* CsZnAs (P6$_3$/mmc, #194): ML-hybrid DFT (HSE06) estimated band gap 1.00 eV